Estimates, from a fitted model

For each compound: ML-estimated stiffness coefficient C11 [GPa]; ML-estimated melting point T_m [K]; ML-estimated highest Γ-point phonon frequency [meV]; ML-estimated thermal conductivity [W/(cm K)]
EuTi0.92Nb0.08O3 = 313 2121 76.5 0.0335
Pb0.61Bi0.39 = 58 512 9.90 0.080
SrZn = 40.7 889 16.9 0.301
PtF2 (platinum(II) fluoride) = 133 1049 57.7 0.091
NaI3Cd (Pm-3m) = 28.4 635 19.5 0.00420
FRu2Ga (Fm-3m) = 282 1461 39.3 0.150
Si0.25Mg0.75 (Fd-3m) = 96 1020 38.3 0.228
Ca3CoSb2O9 = 228 1918 92.3 0.0279
BN0.99S0.01 (P63mc) = 835 2149 151 4.18
In0.75Al0.25N (F-43m) = 223 1834 84.6 0.275
Al0.1Ga1.9O3 = 269 1885 97.0 0.080
Rh0.74Ru0.26 = 446 2086 29.5 1.19
CdHgTe2 = 61 1056 18.7 0.0127
TeC6 = 166 1219 244 0.278
Yb2Mn6Si3O15 = 204 1851 115 0.0366
Tm0.1Nb0.9Al1.97 = 248 1912 51.2 0.212